Ni3Cu2Sc3Ge [I4mm] | ML-DFT (r2SCAN) | sunlight absorbed by an opaque piece: 44.4 %
Al3O4 [P21/c] | ML-DFT (r2SCAN) | electron polaron mass: 1.17 m_e